Output of a DFT surrogate for possibly hypothetical materials (not simulated directly):

[ML-HSE06] Rb2CeAcTe4 (space group P2/m): predicted band gap = 2.67 eV
[ML-r²SCAN] Ni5Ge3 (space group R-3m), (10-14) surface: work function = 4.75 eV
[ML-r²SCAN] Ca₂SnO₅ (space group P2₁/c, No. 14), (211̄) surface: surface energy = 0.90 J/m2
[ML-r²SCAN with HSE06's shift] amorphous Bi79Te21 oxide (remark: a learned potential made the glass; this method failed a lab check): predicted Tauc gap = 3.20 eV
[ML-r²SCAN+rVV10] C18H15ClO4 (space group P21): shear modulus = 5.1 GPa
[ML-r²SCAN with hybrid band edges] gallium nitride–ZrSnO₄ interface (remark: a learned potential made the glass; this method failed a lab check): electron barrier = -0.01 eV
[ML-r²SCAN] AgCd₂GaS₄ (space group Cmce, No. 64) (remark: without LO-TO splitting): highest zone-center phonon frequency = 363 cm-1
[ML-r²SCAN+rVV10 with HSE06 band edges] I41/a SrWO4(101) on Pnma LaBO3(011): valence offset (film less substrate) = -0.41 eV